Properties predicted by machine learning for real and hypothetical materials (not first-principles results).

formula & symmetry & theory & longitudinal piezoelectric e constant maximised over direction [C m⁻²] \\
\hline
Cd2GeSiAs4 & I-4 & ML-r2SCAN+rVV10 and r2SCAN & 0.09 \\
Ba3Fe3NiBi3Pt2O18 & P1, No. 1 & ML-r2SCAN+U and HSE06 & 1.50 \\